# Neural-network predictions for real and hypothetical materials (not first-principles results)

ML-r2SCAN+rVV10 with HSE06 band edges predicts that rutile-structured tin dioxide (100) with a CuZn(110) overlayer has a Schottky barrier to the conduction band of -0.40 eV.
ML-r2SCAN+rVV10 with HSE06 band edges predicts that Rh(001) on Li2O(111) (antifluorite structure) has a Schottky barrier to the conduction band of 4.39 eV.
ML-HSE06 predicts that LaPdGeN in P4/nmm has a predicted energy gap of 0.00 eV.
ML-r2SCAN+rVV10 with HSE06 band edges gives the P63/mmc Nb4AlC3(0001)/I41/amd titanium dioxide (112) interface (remark: this method failed a lab check) a Schottky barrier to the conduction band of 0.17 eV.
ML-r2SCAN predicts that KGaO2 (potassium metagallate) in I-42d has a static dielectric constant ε_0 of 8.6.
ML-r2SCAN gives Hf2TeO6 in I4/mmm a CBM effective mass of 0.52 m₀.
ML-r2SCAN+rVV10 gives bilayer CaSe (remark: this method failed a lab check) a separation energy per unit area of 0.304 J/m^2.
ML-r2SCAN predicts that LaNi2As2 in I4/mmm has a modulus of rigidity (G) of 44.5 GPa.
ML-r2SCAN predicts that the (10-14) Na12Li3CuMg4W12O48 surface in R-3m has a γ_surf of 0.67 J/m^2.
ML-r2SCAN predicts that Pr2PdTiO7 in Imma has a B_0 of 185 GPa.
ML-r2SCAN gives tantalum disulfide/gallium arsenide (110) an interface energy per unit area of 0.54 J/m^2.
ML-HSE06+D3 gives Ba(PF6)2 in Fd-3m a predicted energy gap of 9.88 eV.